Rough figures, taken from calculations and perturbed at random.

System: Si0.5Ge0.5 on (110) Si with Zn substitution for either Ge or Si at the interface (0.6 × 10¹⁴ atoms per square centimeter) (remark: the alloy is an ordered stand-in); functional: approximate r2SCAN meta-GGA; dopant energy at the interface relative to that in bulk Si0.5Ge0.5: 0.0 eV.
What does approximate r2SCAN meta-GGA give for the activation barrier for 3D migration (upper bound) of W diffusing interstitially in rhombohedral lanthanum aluminate (+2 charge state, unpaired electrons: 2) (remark: If the spin changes on the way, to 0 unpaired electrons, the barrier in r2SCAN could be as low as 1.05 eV, or lower if opposite spins part; If the spin changes on the way, to 0 unpaired electrons, the barrier in HSE06 could be as low as 1.02 eV, or lower if opposite spins part)? 1.76 eV.
Using approximate r2SCAN+rVV10 with HSE06 band edges, we find that the conduction band offset (LaOBr relative to AlOCl) for a lanthanum oxybromide/aluminum oxychloride van der Waals heterostructure is -1.02 eV.
In approximate r2SCAN meta-GGA, the upper bound on the migration barrier in the (2 0 1) plane associated with Cr migration by the interstitial mechanism in Al2O3 (C2/m, θ-phase, charge 0, unpaired electrons: 4) is 2.7 eV.
For the unrelaxed work of separation of the interface between crystalline Nb3Zr and a-HfO2 (remark: a learned potential made the glass), approximate r2SCAN meta-GGA yields about 3.61 J m⁻².
What does approximate HSE06 hybrid DFT give for the (0/−1) level's depth below the conduction band minimum of the Mg–Sc complex (Mg(Ti)–Sc(Ti)) in tetragonal strontium titanate (I4/mcm, No. 140) (remark: sensitive to the host's soft mode; the perfect host can distort, which the reference lacks; Mg_Ti–Sc_Ti(0) has rearranged away from the named sites; the host may rearrange around Mg_Ti–Sc_Ti(0); Mg_Ti–Sc_Ti(-1) has rearranged away from the named sites; the host may rearrange around Mg_Ti–Sc_Ti(-1))? 3.00 eV.
Going by approximate r2SCAN+rVV10, the separation work for SrSn(010) deposited on tetragonal molybdenum dioxide (100) should be about 1.37 J m⁻².
For a WSSe/gallium telluride van der Waals heterostructure (remark: this method failed a lab check: barrier for holes), the valence band offset (GaTe relative to WSSe) at the approximate r2SCAN+rVV10 with HSE06 band edges level of theory is about -0.52 eV.
Approximate HSE06 hybrid DFT pairing energy (positive = bound) for Hf(Si)^× + Zr(Si)^× ⇌ (Hf(Si)–Zr(Si))^× for the Hf–Zr complex (Hf(Si)–Zr(Si)) in α-quartz silica: -0.13 eV.
Property: electron barrier height shift; system: B substituting for Si in plane 5 (site 1, 4 Si neighbors) at the a-Ti0.50Si0.50/Si interface, sample 13; approximate r2SCAN (VASP, relaxed) value: about 0.93 eV.
When titanium nitride (100) deposited on Hf3Al3C5(0001) is treated with approximate r2SCAN+rVV10, the separation work is 2.7 J m⁻².
As for Hf on Zr's site next to interstitial H in monoclinic ZrO2 (P21/c), the (+1/−1) level relative to the valence band maximum with approximate r2SCAN meta-GGA comes out at about 3.4 eV.
The approximate HSE06 hybrid DFT result for the pairing energy (positive = bound) for neutral pair from neutral constituents of B on Si's site next to Te on Si's site in diamond cubic Si (Fd-3m) is about 1.3 eV.
Turning to Al on La's site next to N on O's site in hexagonal La2O3 (P-3m1) (remark: Al_La–N_O(+5) may not be converged), the approximate HSE06 hybrid DFT (+5/+4) level relative to the valence band maximum amounts to 1.04 eV.
In the case of the P–S complex (P(Si)–S(Si)) in diamond cubic silicon, the (+1/0) level relative to the valence band maximum from approximate r2SCAN meta-GGA is 0.98 eV.
Evaluating the metastable (+1/0) level relative to the valence band maximum for a vacancy of Ti next to interstitial H in rutile TiO2 (P42/mnm) (remark: sensitive to the host's soft mode; the host may rearrange around v_Ti–H_i(+1); the host may rearrange around v_Ti–H_i(0)) with approximate HSE06 hybrid DFT gives about 1.09 eV.
The activation barrier for 3D migration (upper bound) that approximate r2SCAN meta-GGA assigns to Pt migration by the interstitial mechanism in HfSiO4 (I41/amd, zircon-type, charge +2) is about 2.2 eV.
Note on substitutional Sn on Si site 4 (1 Ti and 4 Si neighbors) in layer 2 of the a-Ti0.50Si0.50/Si interface (sample 15): dopant segregation energy referenced to the bulk with approximate HSE06 + SOC is 0.0 eV.
